Formula	Space group	Case	Theory	Remark	Result
tetragonal MgF2 (100)/cubic Tl2PtCl6 (111) stack	-	-	ML-r2SCAN+rVV10 with HSE06 band edges	-	valence offset (film less substrate) -3.97 eV
In4Ga4Se3SO24	I-42m	-	ML-HSE06 hybrid DFT	-	predicted band gap 3.52 eV
ζ-Fe2N-type W2C (101)/trigonal SrZn2P2 (0001) stack	-	-	ML-r2SCAN+rVV10	this method failed a lab check	work of separation 2.66 J/m²
Ir(111) on LaGaO3(010) (orthorhombic perovskite structure)	-	-	ML-r2SCAN+rVV10 with HSE06 band edges	-	electron barrier 3.05 eV
Zr3U3Co2Ge14Mo2	Cmmm, no. 65	-	ML-r2SCAN meta-GGA	-	phonon-limited resistivity at 300 K 79 μΩ cm
Bi3PaBa2	C2/m, no. 12	-	ML-r2SCAN meta-GGA	-	mean linear thermal expansion at 300 K 12.6 ppm/K
non-crystalline SiO2–TiO2–Sc2O3 (87.5 mol% SiO2, 8.3 mol% TiO2, 4.2 mol% Sc2O3)	-	-	an ML model of a learned potential	-	density 2.27 g/cm³
Ag3NiMg4(2 1 0) surface	P4/mmm, no. 123	-	an ML model of the study of adsorption in HSE06 (starting from r2SCAN's structures)	-	adsorption energy of H by HSE06 -0.49 eV
amorphous In70Hf17Ga13 oxide	-	-	ML-r2SCAN+rVV10	a learned potential made the glass	formation energy -2.18 eV/atom
tetragonal Nb5Se4 (100)/monoclinic Cu2SiS3 (010)	-	-	ML-r2SCAN+rVV10 with HSE06 band edges	this method failed a lab check	electron barrier 1.33 eV
iron(III) niobate	C2/m, no. 12	O vacancy hopping, ion charge: -2, path: the easiest	ML-HSE06 on a learned potential's paths	-	migration barrier 0.73 eV
BiNaSb(10-10) surface	P-3m1, no. 164	-	ML-r2SCAN+rVV10	-	work function 3.55 eV
MgS1−xSex (x = 0.1875)/Al0.5Ga0.5As0.75Sb0.25 heterojunction, strained to AlAs0.1875Sb0.8125 (001)	-	-	ML-HSE06 + spin-orbit coupling	this method failed a lab check	electron barrier from the first layer into the second -0.33 eV
orthorhombic GeS (001)/orthorhombic Ag3PS4 (010) stack	-	-	ML-r2SCAN+rVV10	this method failed a lab check	work of separation 0.37 J/m²
Li3Ce2VCl14	P-1	-	ML-r2SCAN+rVV10	-	hole mass 19.7 m_e
Bi solute in Ag at 800 K	-	-	ML-r2SCAN meta-GGA	-	free energy of segregation to grain boundaries -0.31 eV